Neural-network predictions for materials that may not exist

GaSbO3 (space group R3m) was studied in ML-r2SCAN+rVV10, where its estimated min. direct gap equals 4.11 eV.